Surrogate-model predictions

{"formula": "tantalum(110) covered by Hf5Al3N(10-11)", "xc": "ML-predicted r2SCAN+rVV10", "work of separation [J m-2]": 3.71}
{"formula": "C2/c Cu6Sn5(100) on P63/mmc PdTe(10-10)", "xc": "ML-predicted r2SCAN+rVV10", "work of separation [J m-2]": 1.32}
{"formula": "tantalum disulfide (0001) covered by neodymium monosulfide (100)", "xc": "ML-predicted r2SCAN+rVV10", "work of separation [J m-2]": 1.63}
{"formula": "titanium(0001) covered by BaPd(111)", "xc": "ML-predicted r2SCAN+rVV10", "work of separation [J m-2]": 2.51}
{"formula": "RuAl2(001) covered by beryllium(0001)", "xc": "ML-predicted r2SCAN+rVV10", "remark": "this method failed a lab check: work of separation", "work of separation [J m-2]": 3.14}
{"formula": "P63/mmc Ta2AlC(0001) on R-3m RbYS2(11-20)", "xc": "ML-predicted r2SCAN+rVV10", "remark": "this method failed a lab check: work of separation", "work of separation [J m-2]": 1.58}
{"formula": "Sc-terminated scandium diboride (11−21)–Cu3Au(111) interface", "xc": "ML-predicted r2SCAN+rVV10", "remark": "this method has passed no lab check, and failed one on pairs that react", "work of separation [J m-2]": 2.44}
{"formula": "actinium dihydride (110) covered by zirconium monogermanide (001)", "xc": "ML-predicted r2SCAN+rVV10", "work of separation [J m-2]": 1.31}
{"formula": "I4/mmm K2HgO2(001) on Pnma Bi2S3(100)", "xc": "ML-predicted r2SCAN+rVV10", "work of separation [J m-2]": 0.26}
{"formula": "InGaAs2(100) [zincblende (110)] covered by scandium fluoride (110)", "xc": "ML-predicted r2SCAN+rVV10", "work of separation [J m-2]": 0.68}
{"formula": "bismuth telluride (0001) covered by Cu3Al(100)", "xc": "ML-predicted r2SCAN+rVV10", "remark": "this method failed a lab check: work of separation", "work of separation [J m-2]": 0.77}
{"formula": "gold(I) bromide (001) covered by cobalt monosilicide (100)", "xc": "ML-predicted r2SCAN+rVV10", "remark": "this method failed a lab check: work of separation", "work of separation [J m-2]": 0.68}
{"formula": "ruthenium dioxide (110)–lead(111) interface", "xc": "ML-predicted r2SCAN+rVV10", "remark": "this method has passed no lab check, and failed one on pairs that react", "work of separation [J m-2]": 1.37}
{"formula": "titanium dioxide (110) (P4_2/mnm) covered by iron monosilicide (100)", "xc": "ML-predicted r2SCAN+rVV10", "work of separation [J m-2]": 1.44}
{"formula": "trinickel diselenide (01-12) covered by cobalt monosilicide (110)", "xc": "ML-predicted r2SCAN+rVV10", "work of separation [J m-2]": 2.44}
{"formula": "distrontium germanide (001) covered by rhodium(110)", "xc": "ML-predicted r2SCAN+rVV10", "remark": "this method failed a lab check: work of separation", "work of separation [J m-2]": 2.59}